Surrogate-model predictions

crystal  method  remark  work of separation [J/m²]
Fd-3m HfMo2(100) on R-3m KDyS2(10-14)  estimated r2SCAN+rVV10  this method failed a lab check: work of separation  1.61
CoSi<sub>2</sub>(110) grown on AlSb(110)  estimated r2SCAN+rVV10  this method failed a lab check: work of separation  1.58
Pd(111) grown on NiMnSb(110)  estimated r2SCAN+rVV10  -  3.55
Imma BaAg2(011) on P63/mmc Lu(10-10)  estimated r2SCAN+rVV10  -  1.64
ScPd<sub>3</sub>(100) grown on Au(100)  estimated r2SCAN+rVV10  -  3.97
TaN(11-20) [P-6m2] grown on Zr<sub>5</sub>Si<sub>3</sub>(0001)  estimated r2SCAN+rVV10  -  3.33
HfTe<sub>5</sub>(021) grown on InF<sub>3</sub>(01-12)  estimated r2SCAN+rVV10  this method failed a lab check: work of separation  0.4
YNi<sub>2</sub>(111) grown on NdZn(111)  estimated r2SCAN+rVV10  -  3.15
PdCoO<sub>2</sub>(0001) grown on ScAl<sub>3</sub>(100)  estimated r2SCAN+rVV10  -  5.5
P63/mmc Tc(10-11) on Pnma GdAlO3(001)  estimated r2SCAN+rVV10  this method failed a lab check: work of separation  2.15
Fm-3m Pt(100) on Pnnm PtGe2(101)  estimated r2SCAN+rVV10  -  3.65
Pd<sub>4</sub>Se(100) grown on DyH<sub>2</sub>(110)  estimated r2SCAN+rVV10  -  3.12
Fm-3m Pb(100) on C2/m Ni3Sn4(100)  estimated r2SCAN+rVV10  -  1.91
CuS<sub>2</sub>(100) grown on cubic CuI(100)  estimated r2SCAN+rVV10  this method failed a lab check: work of separation  0.59
hexagonal C(0001) grown on V<sub>2</sub>O<sub>5</sub>(001)  estimated r2SCAN+rVV10  this method failed a lab check: work of separation  0.32
TiSi<sub>2</sub>(010) [Cmcm] grown on NbGa<sub>3</sub>(112)  estimated r2SCAN+rVV10  -  3.03